According to ML-HSE, SrTh7P7I9 (010) (Pmc2_1, No. 26) (from the bulk band edges) has an IP of 5.27 eV. At the ML-r²SCAN+rVV10 level, copper tantalum telluride (210) (P-43m, No. 215) shows a surface energy σ of 0.70 J/m². According to ML-r²SCAN, Ti5B8C (R-3m, No. 166) has a bulk elastic modulus of 260 GPa. According to ML-r²SCAN on a learned potential's paths, La migration by the interstitial mechanism in La2CrO6 (P21/c) (charge: 3, path: the easiest) has an activation energy for migration of 1.23 eV. At the ML-r²SCAN level, Li5Ti8O16 (P1, No. 1) shows a predicted electronic band gap of 0.07 eV. At the ML-DD-r²SCANH with spin-orbit coupling level, PtSiO4 (I-4, No. 82) shows a predicted electronic band gap of 4.59 eV. At the ML-r²SCAN level, Sn as a dilute alloying solute in face-centered cubic elemental silver shows an enthalpy of solution from the pure element of 0.04 eV. According to ML-r²SCAN, Cu and Sc on each other's sites in CuSc2S4 (Fd-3m) (charge: 0) has a formation energy of a close antisite pair of 1.09 eV. At the ML-r²SCAN, from the Fermi surface level, CaMg2Ga2 (I4/mmm, No. 139) shows an average plasma frequency of 5.34 eV. At the ML-r²SCAN level, UFe2C2 (001) (I4/mmm, No. 139) shows a vacuum work function of 2.86 eV. At the ML-r²SCAN with HSE06 band edges level, Nb vacancy in Sr3ZnNb2O9 (P-1) (in the growth that favours it most) (remark: further charges may be stable) shows a defect formation energy E^f for a mid-gap Fermi level of 2.87 eV. According to ML-r²SCAN, La5Si3Pd2PtAu6 (Pmmm) has a predicted electronic band gap of 0.00 eV. According to ML-r²SCAN, Si3Zn on amorphous ZrO2 (remark: a learned potential made the glass) has an unrelaxed work of separation of 1.88 J/m². According to ML-r²SCAN+rVV10 with HSE06 band edges, a film of ZnGeP2(100) on CaS(100) has a valence band lineup (film measured from the substrate) of 1.27 eV. At the ML-r²SCAN+rVV10 with HSE06 band edges level, P-3m1 SiTe2(0001) on F-43m InP(110) (remark: this method failed a lab check) shows an n-type Schottky barrier of 0.68 eV. According to ML-r²SCAN+rVV10, Ba2CeZrS6 (Cm, No. 8) (temperature: 300) has a lattice contribution to the thermal conductivity at 300 K (directional average, single isotope per element, r2SCAN + BTE) of 1.29 W/m-K. According to ML-r²SCAN+rVV10, RbGdMnTe3 (130) (Cmcm, No. 63) has an IP of 4.59 eV. According to ML-r²SCAN and r²SCAN+rVV10, Fr6Te2S (Pnma, No. 62) has an electronic contribution to the dielectric constant of 4.13. According to ML-RPBE, Ca5Be4P (021) (Cmmm, No. 65) has a DFT (RPBE) adsorption energy for H* of -0.69 eV. According to ML-r²SCAN with HSE06's shift, melt-quenched amorphous HfTaLaOx (Hf:Ta:La = 87:10:3) (remark: a learned potential made the glass; this method failed a lab check) has a predicted Tauc band gap of 5.16 eV. According to an ML model of the study of a defect (r²SCAN, against HSE06's band edges, with one trapped carrier's self-interaction removed), Na_Sr in Sr3B2N4 (Fd-3m, No. 227) (remark: further charges may be stable) has a defect formation enthalpy at mid-gap E_F under the growth conditions most favourable to the defect of 1.36 eV. According to ML-r²SCAN+rVV10 with HSE06 band edges, a film of RbLaO2(10-14) on cubic ZnS(100) has a valence band lineup (film measured from the substrate) of -0.79 eV. According to ML-r²SCAN+rVV10 with HSE06 band edges, monolayer SnS on Ti(0001) (remark: this method failed a lab check) has an n-type Schottky barrier of 1.06 eV. According to ML-r²SCAN with HSE06's shift, amorphous Si87Zr13 oxynitride with 62% N (remark: a learned potential made the glass; this method failed a lab check) has a predicted Tauc band gap of 3.69 eV.